Machine-learning estimates, not calculations

ML-predicted HSE06 hybrid DFT run on monoclinic HfO2 (P21/c), Be on Hf's site next to Fe on Hf's site finished: complex binding energy (energy released on pairing) for Be_Hf⁰ + Fe_Hf⁰ -> (Be_Hf–Fe_Hf)⁰ = 0.87 eV
estimated HSE06 hybrid DFT run on 2H-WSe2 (P6_3/mmc), Te–Ti defect pair (Te_Se–Ti_W) finished: complex binding energy (energy released on pairing) for n-type limit, EF = Ec = 0 eV
ML-HSE06 hybrid DFT run on cubic Y2O3 (Ia-3), S–N defect pair (S_O–N_i) (remark: shallow levels aren't counted) finished: Ec − ε(+3/+2) = 4.01 eV
ML-predicted HSE06 hybrid DFT run on cubic diamond (C), Si–N defect pair (Si_C–N_i) finished: complex binding energy (energy released on pairing) for neutral defects = 0.29 eV
ML-predicted HSE06 hybrid DFT run on tetragonal SrTiO3 (I4/mcm), Fe–O defect pair (Fe_Sr–O_i) finished: complex binding energy (energy released on pairing) for Fe_Sr⁰ + O_i⁰ -> (Fe_Sr–O_i)⁰ = 0.4 eV
surrogate HSE06 hybrid DFT run on 2H-WS2, Ba–Hf defect pair (Ba_W–Hf_W) finished: complex binding energy (energy released on pairing) for neutral defects = 1.11 eV
ML-estimated HSE06 hybrid DFT run on 4H-SiC, Mo–N defect pair (Mo_C–N_C) (remark: shallow levels aren't counted) finished: ε(+2/+1) − Ev = 1.6 eV
ML-HSE06 hybrid DFT run on wurtzite GaN (P63mc), Mn on Ga's site next to P on N's site finished: complex binding energy (energy released on pairing) for EF = Ev + Eg/2 = 0.64 eV
ML-predicted HSE06 hybrid DFT run on beta-Ga2O3, Cd–Zn defect pair (Cd_Ga–Zn_Ga) (remark: shallow levels aren't counted) finished: Ec − ε(-1/-2) = 2.59 eV
ML-predicted HSE06 hybrid DFT run on InGaZnO4 (P2/m), Ba–Ca defect pair (Ba_Ga–Ca_Ga), long-range-ordered alloy finished: complex binding energy (energy released on pairing) for Ba_Ga⁺¹ + Ca_Ga⁰ -> (Ba_Ga–Ca_Ga)⁺¹ = 0.63 eV
surrogate HSE06 hybrid DFT run on monoclinic ZrO2, Sc–W defect pair (Sc_Zr–W_Zr) finished: complex binding energy (energy released on pairing) for Sc_Zr⁻¹ + W_Zr⁺² -> (Sc_Zr–W_Zr)⁺¹ = 0.55 eV
surrogate HSE06 hybrid DFT run on MgO, O–Cl defect pair (O_Mg–Cl_i) (remark: shallow levels aren't counted) finished: ε(+1/0) − Ev = 2.99 eV
surrogate HSE06 hybrid DFT run on beta-Si3N4, Al–Li defect pair (Al_Si–Li_i) finished: complex binding energy (energy released on pairing) for Al_Si⁻¹ + Li_i⁺¹ -> (Al_Si–Li_i)⁰ = 0.77 eV
ML-HSE06 hybrid DFT run on GaAs, Cu–C defect pair (Cu_Ga–C_i) finished: complex binding energy (energy released on pairing) for Cu_Ga⁻¹ + C_i⁰ -> (Cu_Ga–C_i)⁻¹ = 0.94 eV
ML-HSE06 hybrid DFT run on α-quartz SiO2 (P3221), Zn on Si's site next to interstitial Cr (remark: shallow levels aren't counted) finished: ε(0/-1) − Ev = 3.46 eV
ML-predicted HSE06 hybrid DFT run on rutile GeO2, Sn–Sn defect pair (Sn_Ge–Sn_Ge) finished: complex binding energy (energy released on pairing) for Sn_Ge⁰ + Sn_Ge⁰ -> (Sn_Ge–Sn_Ge)⁰ = -0.11 eV
estimated HSE06 hybrid DFT run on ZrSiO4 (I4_1/amd), Al–Be defect pair (Al_Zr–Be_Zr) (remark: shallow levels aren't counted) finished: ε(-1/-2) − Ev = 1.83 eV
ML-estimated HSE06 hybrid DFT run on GaSb, Cl–Hf defect pair (Cl_Sb–Hf_Ga) finished: complex binding energy (energy released on pairing) for Cl_Sb⁰ + Hf_Ga⁺¹ -> (Cl_Sb–Hf_Ga)⁺¹ = 0.6 eV
surrogate HSE06 hybrid DFT run on anatase TiO2 (I4_1/amd), N–C defect pair (N_O–C_i) finished: complex binding energy (energy released on pairing) for neutral defects = 2.8 eV
ML-HSE06 hybrid DFT run on α-BeO, Ca–N defect pair (Ca_Be–N_i) finished: complex binding energy (energy released on pairing) for Ca_Be⁰ + N_i⁰ -> (Ca_Be–N_i)⁰ = 0.49 eV
surrogate r2SCAN meta-GGA run on rhombohedral YOF, migration of the Sn interstitial, q = +4 finished: migration barrier = 2.73 eV
ML-HSE06 hybrid DFT run on GaP, La–O defect pair (La_Ga–O_P) (remark: shallow levels aren't counted) finished: ε(0/-1) − Ev = 1.37 eV
ML-predicted HSE06 hybrid DFT run on InP, H–Mn defect pair (H_i–Mn_i) finished: complex binding energy (energy released on pairing) for EF = Ev + Eg/2 = 0.4 eV
ML-HSE06 hybrid DFT run on AlN, C–Sn defect pair (C_N–Sn_Al) finished: complex binding energy (energy released on pairing) for C_N⁻¹ + Sn_Al⁺¹ -> (C_N–Sn_Al)⁰ = 1.4 eV
surrogate HSE06 hybrid DFT run on theta-Al2O3, Sb–W defect pair (Sb_Al–W_Al) finished: complex binding energy (energy released on pairing) for Sb_Al⁻¹ + W_Al⁻¹ -> (Sb_Al–W_Al)⁻² = 0.71 eV
estimated HSE06 hybrid DFT run on CaF2 (Fm-3m), Ag on Ca's site next to interstitial Be finished: complex binding energy (energy released on pairing) for Ag_Ca⁰ + Be_i⁺² -> (Ag_Ca–Be_i)⁺² = 0.57 eV
ML-predicted HSE06 hybrid DFT run on rhombohedral perovskite LaAlO3, Nb–Ti defect pair (Nb_Al–Ti_Al) (remark: shallow levels aren't counted) finished: ε(+1/0) − Ev = 4.39 eV
surrogate r2SCAN meta-GGA run on ordered zinc-blende SiGe, migration of the Ag interstitial, q = 0 finished: migration barrier = 0.5 eV
ML-HSE06 hybrid DFT run on diamond cubic Si (Fd-3m), Mo on Si's site next to S on Si's site finished: complex binding energy (energy released on pairing) for Mo_Si⁺¹ + S_Si⁺¹ -> (Mo_Si–S_Si)⁺² = 1.35 eV
ML-predicted HSE06 hybrid DFT run on zinc-blende CdTe (F-43m), Ag on Cd's site next to interstitial Fe finished: complex binding energy (energy released on pairing) for Ag_Cd⁻¹ + Fe_i⁺² -> (Ag_Cd–Fe_i)⁺¹ = 0.78 eV
estimated HSE06 hybrid DFT run on HfZrO4 (Pc), W–vacancy defect pair (W_Zr–v_Hf), long-range-ordered alloy finished: complex binding energy (energy released on pairing) for neutral defects = 4.29 eV
ML-estimated HSE06 hybrid DFT run on hexagonal La2O3 (P-3m1), Sc on La's site next to Zn on La's site finished: complex binding energy (energy released on pairing) for EF = Ev + Eg/2 = 0.24 eV